The numbers that follow are not calculations or measurements: all are machine-learned estimates of what the specified method would give. Some random noise has been added.

As for the dopant-decorated vacancy As2V in germanium with an extra Ru atom between lattice sites attached (remark: all defects neutral), the incremental interstitial binding energy with estimated HSE06 comes out at 3.18 eV.
With the estimated HSE06 functional, the pairing energy (isolated neutral defects minus neutral pair, positive if bound) for a pair of adjacent defects in silicon comprising one N atom in place of a host Si atom and one Hf atom in an interstitial position works out to 2.40 eV.
For C at a site normally held by Si with a substitutional Li atom as its nearest neighbour in Si, the pair dissociation energy (energy needed to split the neutral pair into isolated neutral defects) expected from estimated HSE06 is 1.51 eV.
In the case of one Al atom in place of a host Si atom immediately neighbouring a substitutional Cu atom in Si, the pair binding strength (energy by which the neutral pair lies below its separate neutral constituents) from estimated HSE06 is 0.7 eV.
The estimated HSE06 prediction for the neutral-pair binding energy of an extra Pt atom between lattice sites and a single Ru atom replacing Si in adjacent positions in the SiGe, ordered as zinc blende (the real alloy is random) lattice is 1.5 eV.
Next is a vacancy whose nearest neighbours include four S in silicon, where estimated HSE06 puts the vacancy-dopant cluster binding energy (amount by which the neutral cluster lies below all its isolated neutral parts) at 11.2 eV.
